Machine-learning estimates, not calculations

We ran ML-estimated r²SCAN+rVV10 on I-42d AgAlS2(101) on I-42m Cu2CdGeSe4(001) and found that its work of separation (WoS) is 0.51 J m⁻². We ran ML-estimated r²SCAN+rVV10 on hexagonal NbAu2(10-10)/pyrite-type palladium diantimonide (110) and found that its work of separation (WoS) is 3.16 J m⁻². We ran ML-estimated r²SCAN+rVV10 on the iridium oxide (100)/bismuth(0001) interface (remark: this method has passed no lab check, and failed one on pairs that react) and found that its interfacial cleavage energy is 1.3 J m⁻². We ran ML-estimated r²SCAN+rVV10 on zinc-blende beryllium telluride (110)/perovskite yttrium scandate (100) and found that its work of separation (WoS) is 1.66 J m⁻².